Throughout this document, values are a machine-learned model's estimates of what the named functional would produce, not calculations or measurements. Some random noise has been added.

Here the complex binding energy (sum of the two neutral formation energies minus that of the neutral pair) for the H_i defect in the first coordination shell of substitutional La on the Si site in silicon is given by surrogate HSE06 as about 2.50 eV.
The attachment energy (one extra neutral interstitial joining a neutral cluster, positive if bound) obtained with surrogate HSE06 for interstitial Al held at a vacancy decorated with one Sb on adjacent substitutional sites in silicon is about 5.5 eV.
We consider a vacancy whose nearest neighbours include two N and two In in silicon (remark: all defects neutral), for which the surrogate HSE06 total cluster binding energy is 7.33 eV.
For the defect in silicon made by adding a single O interstitial to the Be4V cluster (remark: all defects neutral), the binding energy of the added interstitial at the surrogate HSE06 level of theory is 1.98 eV.
The surrogate HSE06 data give the neutral binding energy (referenced to the two isolated neutral defects, positive if pairing is favoured) for the Au-on-Si substitution adjacent to an interstitial O atom in SiGe as 0.73 eV.
Surrogate HSE06 | interstitial Hf attached to the vacancy-centred S2V cluster in Ge | interstitial binding energy (relative to the existing neutral cluster and a distant neutral interstitial, positive if bound) | 3.3 eV
If you need the trapping energy (energy released when the neutral cluster binds one more neutral interstitial) for interstitial H attached to the dopant-decorated vacancy BeV in Si, surrogate HSE06 gives 2.7 eV.
Using surrogate HSE06, we find that the pair binding energy (neutral charge states, negative if unbound) for Sb substituting for Ge in the first coordination shell of a single Ni atom replacing Ge in SiGe is about 1.9 eV.
The defect-pair binding energy (all species neutral, positive for attraction) that surrogate HSE06 assigns to a single B interstitial as a nearest neighbour of the Pt interstitial in SiGe (F-43m) is 1.38 eV.
With the surrogate HSE06 functional, the pair dissociation energy (energy needed to split the neutral pair into isolated neutral defects) for substitutional W on the Ge site immediately neighbouring substitutional Fe on the Ge site in SiGe, ordered as zinc blende (the real alloy is random) works out to 0.48 eV.
Method: surrogate HSE06; property: stepwise interstitial binding energy; structure: an interstitial Ru atom trapped by a single C4V defect in Ge (Fd-3m) (remark: all defects neutral); value: about 2.49 eV.
If you need the interstitial-to-cluster binding energy for an interstitial C atom attached to the vacancy-dopant cluster ZnV in germanium (remark: all defects neutral), surrogate HSE06 gives about 4.9 eV.
Our surrogate HSE06 estimate of the interstitial trapping energy for the complex formed when Na at an interstitial site joins a monovacancy with four Be substituted in its first shell in Ge (Fd-3m) (remark: all defects neutral) is about 2.4 eV.
